Output of a DFT surrogate for possibly hypothetical materials (not simulated directly):

CaAsO3 (Pnma), neutral O vacancy, O-rich by ML-r2SCAN -> E_f 2.36 eV
Fm-3m Pt(111) on Pnma Ba3GeO(010) by ML-r²SCAN+rVV10 with HSE06 band edges (remark: this method failed a lab check) -> electron Schottky barrier 0.84 eV
amorphous Y84Sr16 oxide by ML-r²SCAN+rVV10 (remark: a learned potential made the glass) -> formation energy per atom -3.67 eV per atom
Ruddlesden–Popper Sr4Ti3O10, point defect F_O by an ML model of the study of a defect (r²SCAN, against HSE06's band edges) (remark: further charges may be stable) -> formation energy of the defect with the Fermi level at mid-gap, under growth conditions that favour it -1.93 eV
cubic TaN(100)/rock-salt NdS(100) interface by ML-r²SCAN+rVV10 (remark: this method failed a lab check) -> ideal work of separation 1.28 J/m^2
a-SiO2/a-HfO2 interface with Ca–Mo oxide interlayer (cation ratio 50:50) by ML-r2SCAN (remark: a learned potential made the glass; this method failed a lab check; the HfO2 is largely crystalline) -> threshold-voltage change (ΔVTH) -0.518 V
K2ZrI6 (Fm-3m, #225) by ML-r²SCAN and r²SCAN+rVV10 -> static dielectric constant 9.3
interface of ZnTe with InAlAs (In content 62.5%) on Zn0.5625Cd0.4375Te(001) by ML-HSE06 + SOC (remark: this method failed a lab check) -> valence band step from the second layer to the first layer -0.05 eV
C12H10Br4 (P-1, #2) by ML-HSE06 -> predicted bandgap 4.09 eV
GaN(0001)/Zr3In interface by ML-r²SCAN with HSE06 band edges (remark: this method failed a lab check) -> electron Schottky barrier 0.91 eV
monoclinic Li3TaO4(20-1) on trigonal CaMg2Bi2(01-11), coincidence cell 3 by ML-r²SCAN+rVV10 with HSE06 band edges -> valence band step from the substrate to the film -5.20 eV
CaMgMnP2 (P3m1), interstitial Mg, in the growth that favours it most by ML-r²SCAN+rVV10 with HSE06 band edges (remark: further charges may be stable) -> energy of defect formation with the Fermi level at the gap centre 1.70 eV